Estimates from a network trained on simulations for materials that may not exist

| compound | symmetry | system | functional | filled surface states above valence top [eV] |
|---|---|---|---|---|
| CuTiF6 | Fm-3m | (111) surface | ML-r²SCAN | 0.145 |
| Gd2ZnO4 | C2/m | (010) surface | ML-r²SCAN | 0.153 |
| tetragonal HfGeO4 (hafnium germanate) | I41/amd | (100) surface | ML-r²SCAN | 0.464 |
| triclinic BaAl2(As2O7)2 | P-1 | (001) surface | ML-r2SCAN+U | 0.528 |
| Sn2VO5 | P21/c | (010) surface | ML-r2SCAN+U | 0.215 |
| Ca6S5Se | C2/m | (010) surface | ML-r2SCAN+rVV10 | 0.503 |
| rhombohedral NiVO2 | R-3m | (10-17) surface | ML-r2SCAN+U | 0.160 |
| Rb2PdF2 | P-3m1 | (0001) surface | ML-r²SCAN | 0.187 |
| cubic Ca4P6ON12 | I-43m | (110) surface | ML-r²SCAN | 0.70 |
| orthorhombic Ca2SiO4 (calcium orthosilicate) | P212121 | (100) surface | ML-r²SCAN | 0.519 |
| monoclinic ZnB2F8 | P21/c | (100) surface | ML-r²SCAN | 0.498 |
| Si3N4 | Fd-3m | (111) surface | ML-r²SCAN | 0.70 |
| SrTa6O16 | Amm2 | (010) surface | ML-r²SCAN | 0.322 |
| orthorhombic Ba3VSb3O | Pnma | (011) surface | ML-r2SCAN+rVV10 | 0.215 |
| monoclinic In2CuFeO6 | P21/c | (010) surface | ML-r2SCAN+U | 0.238 |
| triclinic ordered Mg0.5Hg0.5F2 | P-1 | (001) surface | ML-r²SCAN | 0.295 |
| orthorhombic CrVO4 (chromium(III) vanadate) | Cmm2 | (111) surface | ML-r²SCAN | 0.282 |
| MgSnTeO6 | P-31c | (0001) surface | ML-r²SCAN | 0.231 |
| tetragonal CaAgTeF | P4/nmm | (101) surface | ML-r²SCAN | 0.83 |
| triclinic Sr3ZrO5 | P-1 | (110) surface | ML-r²SCAN | 0.293 |
| tetragonal Ca2BiScO6 | I4/m | (101) surface | ML-r²SCAN | 0.65 |
| Li15Al3SiO13 | P2/c | (120) surface | ML-r²SCAN | 0.284 |
| triclinic Sr7Al4HgTe4S10 | P1 | (001) surface | ML-r2SCAN+rVV10 | 0.385 |
| triclinic BaRh3O8 | P-1 | (102) surface | ML-r2SCAN+U | 0.162 |